These calculated values have been blurred a little, so none is exact.

The approximate HSE06 result for the binding energy (positive if they attract) (La_Hf(0) + Sc_Hf(0) → La_Hf–Sc_Hf(0)) of a substitutional La impurity at the Hf site paired with a substitutional Sc impurity at the Hf site in polar orthorhombic HfO2 (Pca2_1) (remark: the host may rearrange around La_Hf–Sc_Hf(0)) is 0.8 eV.
The migration barrier (in all three dimensions) for interstitial Cl (Cl_i) diffusion in cubic BAs (F-43m, zinc-blende, charge state +1), according to approximate HSE06, is 1.46 eV.
Here the unrelaxed work of separation for monolayer h-BN on Bi(0001) is given by approximate r2SCAN+rVV10 as about 0.51 J/m².
The approximate HSE06 functional places the migration barrier (in all three dimensions) for Na migration by the interstitial mechanism in CaF2 (Fm-3m, fluorite-type, charge +1) at about 2.04 eV.
